## Fe2RhO3(BO3) [No. 6]
ML-r2SCAN+U results
electron mass (along c): 10.7 m_e

## Ca2SrO4 [No. 6]
ML-r2SCAN+U results
electron mass (along c): 1.47 m_e

## ThMnPo3 [No. 63]
ML-r2SCAN+rVV10 results
electron mass (along c): 1.02 m_e

## Ba2La2ZnMnO8 [No. 38]
ML-r2SCAN+U results
electron mass (along c): 4.4 m_e

## MnH4 [No. 88]
ML-r2SCAN+U results
electron mass (along c): 1.15 m_e

## Na3Mg2ZnCl9 [No. 138]
ML-r2SCAN+rVV10 results
electron mass (along c): 0.52 m_e

## Sr2(AsO4)Cl [Pbcm]
ML-r²SCAN results
electron mass (along c): 0.48 m_e

## CdBeTe2 [No. 31]
ML-r2SCAN+rVV10 results
electron mass (along c): 0.51 m_e

## NH4Ga(HAsO3)2 [No. 186]
ML-r2SCAN+rVV10 results
electron mass (along c): 1.07 m_e

## Sr6Mg2Mo3O14 [No. 148]
ML-r2SCAN+U results
electron mass (along c): 5.5 m_e

## Ba3LaInSe6 [No. 167]
ML-r2SCAN+rVV10 results
electron mass (along c): 0.30 m_e

## HgHfAs2 [No. 156]
ML-r2SCAN+rVV10 results
electron mass (along c): 0.66 m_e

## SrGeF4 [No. 166]
ML-r²SCAN results
electron mass (along c): 1.61 m_e

## Al4Ga2Te3O12 [No. 8]
ML-r2SCAN+U results
electron mass (along c): 1.41 m_e

## ordered Rb0.5Cs0.5BCl4 [No. 148]
ML-r2SCAN+rVV10 results
electron mass (along c): 0.82 m_e

## KPt2S3 [R-3m]
ML-r²SCAN results
electron mass (along c): 0.98 m_e

## SrNb2O3(PO4)2 [R-3m]
ML-r²SCAN results
electron mass (along c): 5.3 m_e

## Li8Th3NbO12 [Imm2]
ML-r²SCAN results
electron mass (along c): 4.0 m_e

## SrV3O7 [No. 62]
ML-r2SCAN+U results
electron mass (along c): 10.9 m_e

## Ba2LaGaSe5 [No. 36]
ML-r2SCAN+rVV10 results
electron mass (along c): 0.35 m_e

## VTcBr6O2F2 [No. 14]
ML-r2SCAN+rVV10 results
electron mass (along c): 7.3 m_e

## Pu2Ga3Sn3IrO18 [P-1]
ML-r²SCAN results
electron mass (along c): 9.7 m_e

## Na9Si2O7 [No. 29]
ML-r2SCAN+U results
electron mass (along c): 1.01 m_e

## CdCoB2O5 [No. 61]
ML-r2SCAN+U results
electron mass (along c): 0.55 m_e

## NaV3Si2O12 [No. 167]
ML-r²SCAN results
electron mass (along c): 5.6 m_e

## KMgFeH6 [No. 149]
ML-r²SCAN results
electron mass (along c): 7.1 m_e

## BaFeUO6 [No. 2]
ML-r2SCAN+U results
electron mass (along c): 24.4 m_e

## GdYV2O8 [No. 9]
ML-r²SCAN results
electron mass (along c): 1.75 m_e

## YSeS [No. 14]
ML-r²SCAN results
electron mass (along c): 0.235 m_e

## FrBe4As3 [No. 123]
ML-r²SCAN results
electron mass (along c): 1.05 m_e

## Sr3MgSiO6 [R-3c]
ML-r²SCAN results
electron mass (along c): 0.43 m_e

## Sr3GeS4 [Pmn21]
ML-r2SCAN+rVV10 results
electron mass (along c): 0.52 m_e